Crystal & Space group & Case & Method & Remark & Result \\
\hline
Rb₂Ga₃Co₂Ag₃O₁₀ & P6₃/mmc, no. 194 & - & ML-r2SCAN+SOC & - & spin splitting of the valence band 0.00 meV \\
ScZn2 & I4/mmm & neutral Sc vacancy, Sc-rich & ML-r2SCAN & - & total magnetic moment change ΔM 0.00 Bohr magnetons \\
cesium hexachlorostannate & Fm3̄m, no. 225 & - & ML-r2SCAN+SOC & - & spin splitting of the valence band 0.00 meV \\
Nb₄Ir₅Al & P4/mmm, no. 123 & - & ML-r2SCAN & - & hyperbolic spectral bandwidth Δ(ħω) 0.000 eV \\
BaAg₂Al₂ & I4/mmm, no. 139 & - & ML-r2SCAN & - & density of states at the Fermi level 0.525 per eV per atom \\
aluminum antimonide/In₀.₂₅Al₀.₆₂₅Ga₀.₁₂₅Sb heterostructure on a (001) GaSb substrate & - & - & ML-HSE06+SOC & - & predicted band gap of In₀.₂₅Al₀.₆₂₅Ga₀.₁₂₅Sb 1.21 eV \\
CoScCrO₄ & Imma, no. 74 & - & ML-r2SCAN+U & - & vib. free energy (100 K) 69.2 meV per atom \\
BaCuSeF & P4/nmm, no. 129 & substitutional magnesium impurity at the copper site, defect formation energy minimized over growth conditions & ML-r2SCAN with HSE06 band edges & further charges may be stable & ΔE_f(q = -1) with the Fermi energy at the VBM 5.31 eV \\